formula, space group, case, functional, remark, result
Au3IrAl3Si2, "P2/m, No. 10", -, ML-DFT-r2SCAN, -, ΔH_f -0.40 eV/atom
ZnS1−xTex (x = 0.6875)/AlAs1−xPx (x = 0.4375) interface grown on In0.25Al0.75As(001), -, -, ML-HSE06+SOC, this method failed a lab check, conduction band offset ΔE_c (positive if lower in ZnS0.3125Te0.6875) -0.41 eV
IrTe2/1L Bi2Se3 junction, -, -, ML-r2SCAN+rVV10 with HSE06 band edges, this method failed a lab check, electron injection barrier -0.40 eV
Pt2Sn2O7, "C2/m, No. 12", -, ML-r2SCAN+U, -, electron effective mass 0.91 m_0
(001) Ca2FeCoO6 surface, "P-1, No. 2", -, ML-DFT-r2SCAN, -, work function 4.74 eV
Sr3Zn2B2As2O13, "P3121, No. 152", -, ML-DFT-r2SCAN, -, "isotopically pure average lattice thermal conductivity at 300 K (r2SCAN, BTE) 1.40 W/m-K"
MgSe(100)/ZnRh2O4(110) heterojunction, -, -, ML-r2SCAN+rVV10 with HSE06 band edges, -, valence band offset ΔE_v (positive if lower in ZnRh2O4) 0.16 eV
La2Mn2O7, "Pnnm, No. 58", -, ML-r2SCAN+U, -, electron effective mass 0.92 m_0
LaNbO4, I41/amd, Nb on La's site, ML-DD-RSH-CAM, further charges may be stable, transition level ε(0/−) measured from the VBM 6.59 eV
V2O2(AsO4), "P212121, No. 19", -, ML-r2SCAN+U, -, ΔH_f -2.10 eV/atom
Pb3Au gate electrode on a-SiO2, -, -, ML-DFT-r2SCAN, a learned potential made the glass, work of separation W_sep without relaxation 0.06 J/m2
CoAsS, P21/c, "neutral As vacancy, As-rich", ML-r2SCAN+rVV10, -, formation energy 2.84 eV